Learned estimates of DFT results for known or invented materials (not simulated directly)

| Compound | Space group | System | Theory | Remark | Result |
|---|---|---|---|---|---|
| Sc2Sn2O7 | P21/m | F on O's site, in the growth that favours it most | ML-r²SCAN with HSE06 band edges | further charges may be stable | defect formation energy at mid-gap -0.3 eV |
| In2RaSe6 | Cmce | substitutional Br impurity at the Se site (Br_Se), in the growth regime where the defect forms most readily | ML-r²SCAN with HSE06 band edges | further charges may be stable | defect formation energy at mid-gap 1.0 eV |
| AgEr₃GeS₇ | P6₃, No. 173 | erbium-on-germanium antisite, optimal growth conditions for forming the defect | ML-r²SCAN with HSE06 band edges | further charges may be stable | defect formation energy at mid-gap 1.8 eV |
| Al2Si2O7 | C2/c | Al vacancy, in the growth that favours it most | ML-r²SCAN with HSE06 band edges | further charges may be stable | defect formation energy at mid-gap 3.5 eV |
| CrFe2P5 | Pnma | Se on Cr's site, in the growth that favours it most | ML-r²SCAN with HSE06 band edges | further charges may be stable | defect formation energy at mid-gap 2.6 eV |
| Ba2AlNbO6 | R-3m | Na on Al's site | an ML model of the study of a defect (r²SCAN, against HSE06's band edges, with one trapped carrier's self-interaction removed) | further charges may be stable | ΔEf of the defect at midgap under optimal growth conditions for its formation 0.5 eV |
| CaCu2S2 | P-3m1 | Rh on Cu's site, in the growth that favours it most | ML-r²SCAN with HSE06 band edges | further charges may be stable | defect formation energy at mid-gap 1.8 eV |
| Ag5Ge2IO10 | C2/m | substitutional Nb impurity at the I site (Nb_I), in the growth regime where the defect forms most readily | ML-r²SCAN with HSE06 band edges | further charges may be stable | defect formation energy at mid-gap 1.5 eV |
| MgBi4O8 | P1 | substitutional N impurity at the Bi site (N_Bi), in the growth regime where the defect forms most readily | ML-r²SCAN with HSE06 band edges | further charges may be stable | defect formation energy at mid-gap 3.1 eV |
| Na3Se3La2S8 | P1 | vacancy on the Se sublattice (V_Se) | an ML model of the study of a defect (r²SCAN, against HSE06's band edges) | further charges may be stable | ΔEf of the defect at midgap under optimal growth conditions for its formation 0.3 eV |
| AgDyBaSe3 | Cmcm | substitutional Bi impurity at the Se site (Bi_Se) | an ML model of the study of a defect (r²SCAN, against HSE06's band edges, with one trapped carrier's self-interaction removed) | further charges may be stable | ΔEf of the defect at midgap under optimal growth conditions for its formation 2.3 eV |
| ordered TiPtSn0.5Si0.5 | Pm | substitutional Fe impurity at the Si site (Fe_Si), in the growth regime where the defect forms most readily | ML-r²SCAN with HSE06 band edges | further charges may be stable | defect formation energy at mid-gap 1.9 eV |
| PtGeSe | Pca21 | substitutional Sb impurity at the Se site (Sb_Se), in the growth regime where the defect forms most readily | ML-r²SCAN with HSE06 band edges | further charges may be stable | defect formation energy at mid-gap 0.8 eV |
| ordered CdTe0.5Se0.5 | P-4m2 | substitutional Co impurity at the Cd site (Co_Cd) | an ML model of the study of a defect (r²SCAN+rVV10, against HSE06's band edges, with one trapped carrier's self-interaction removed) | further charges may be stable | ΔEf of the defect at midgap under optimal growth conditions for its formation 0.4 eV |
| ordered Cd0.5Zn0.5Se | I-42d | substitutional Li impurity at the Cd site (Li_Cd), in the growth regime where the defect forms most readily | ML-r²SCAN+rVV10 with HSE06 band edges | further charges may be stable | defect formation energy at mid-gap 0.1 eV |
| La2Zr4O11 | C2/c | Cl on O's site, in the growth that favours it most | ML-r²SCAN with HSE06 band edges | further charges may be stable | defect formation energy at mid-gap 0.3 eV |